Q: What does ML-r2SCAN give for Ba3SrSn12Pt4 (space group No. 2)?
A: The ρ(300 K) is 71 uOhm cm.

Task: estimate the ML-DD-r²SCANH with spin-orbit coupling result for Ba3La2Sn3O9 (space group P21/c).
Answer: estimated electronic band gap 3.1 eV

Task: estimate the ML-r2SCAN result for the interface between Be3Co and a-HfO2, interfacial oxygen 7 nm⁻² (remark: a learned potential made the glass; this method failed a lab check).
Answer: metal gate effective work function 3.7 eV

Q: What does ML-r²SCAN+rVV10 give for ZrH2F2 (space group No. 4)?
A: The electron effective mass is 1.7 m_0.

Task: estimate the ML-r2SCAN result for an amorphous SiO2–HfO2 dielectric stack incorporating a layer of Ra–Zr–O with cation fractions of 50% Ra and 50% Zr (remark: a learned potential made the glass; this method failed a lab check; the HfO2 is largely crystalline).
Answer: gate threshold voltage shift -0.74 V

Task: estimate the ML-r2SCAN result for BiRhCu (space group No. 129).
Answer: ΔEf 0.0 eV per atom

Task: estimate the ML-r²SCAN+rVV10 result for a tetragonal lutetium orthovanadate (100)/rhombohedral RbSmS2(10-11) stack, coincidence cell 2 (remark: this method failed a lab check).
Answer: ideal work of separation 0.6 J m-2

Q: What does ML-r2SCAN give for HfNi2Si2 (space group I4/mmm)?
A: The direction-averaged coefficient of linear thermal expansion (CLTE) at 300 K is 9 10⁻⁶/K.

Q: What does ML-r2SCAN give for CaZrNp2AlFeO12 (space group No. 11)?
A: The ΔEf is -3.0 eV per atom.

Q: What does ML-HSE06 give for the (11-1) surface of Tl2CuF8 (space group C2/m) (from the bulk band edges)?
A: The VBM depth below vacuum is 9.8 eV.

Q: What does ML-revTPSS give for CaAlSiIr3Rh5 (space group No. 2)?
A: The ΔEf is -0.4 eV per atom.

Q: What does ML-HSE06 give for YSmCuO4 (space group No. 129) (remark: 4f levels left out)?
A: The estimated electronic band gap is 2.5 eV.